At the ML-r2SCAN+rVV10 level, amorphous Al18.6Sn17.9O63.6 (remark: a learned potential made the glass) shows a density ρ of 5.2 g/cm^3.

According to ML-r2SCAN, amorphous CuSi (atomic ratio Cu:Si = 42:58) (remark: a learned potential made the glass) has a density ρ of 5.0 g/cm^3.

According to ML-r2SCAN, Y3Al5O12 in I-43m (remark: without LO-TO splitting) has a top zone-centre optical mode of 869 1/cm.

According to ML-r2SCAN+rVV10 with HSE06 band edges, Dy replacing Au in AuPS4 in P-1 (in the growth that favours it most) (remark: further charges may be stable) has a defect formation energy with EF halfway between the VBM and CBM of 1.4 eV.

According to ML-r2SCAN, a (0 1 0)-oriented NbMg2N3 surface in Cmcm has an ionization potential (IP) of 4.7 eV.

At the ML-r2SCAN+rVV10 with HSE06 band edges level, an Ag3Sn (001) (Pmmn) contact to BaF2 (111) (Fm-3m) (remark: this method failed a lab check) shows an n-type Schottky barrier of 3.3 eV.

At the ML-r2SCAN+rVV10 level, amorphous Al41.8P2.2O31.3N24.6 (remark: a learned potential made the glass) shows a density ρ of 3.1 g/cm^3.

According to ML-r2SCAN, a (1 0 -1)-oriented BeMg2S3 surface in C2 has an E_surf of 0.6 J/m2.

According to ML-r2SCAN, Al2O3 with a largely disordered AuPt overlayer, interfacial oxygen 2 nm⁻² (remark: a learned potential made the glass; this method failed a lab check) has a metal gate effective work function of 6.0 eV.

According to ML-r2SCAN, a (0 0 1)-oriented NbAgRb2Se4 surface in Fddd has an ionization potential (IP) of 4.7 eV.

At the ML-r2SCAN+rVV10 level, KRb4B2At3Cl20 in P42/nnm shows an electron effective mass of 3 m_0.

At the ML model of a dielectric-dependent hybrid+SOC level, the PbTiO3/YScO3 heterojunction on LaScO3(001) (remark: this method failed a lab check) shows a valence band offset of PbTiO3 with respect to YScO3 of 1.1 eV.